ML-r2SCAN with hybrid band edges predicts that B0.9Al0.1O1.5 in contact with monolayer WSe2 (remark: a learned potential made the glass; this method failed a lab check) has an electron barrier of 2.70 eV.